Compound  Method  Remark  Schottky barrier height for electrons [eV]
TaCo2Ga/4H-SiC(000-1)  ML-r2SCAN with HSE06 band edges  this method failed a lab check  1.29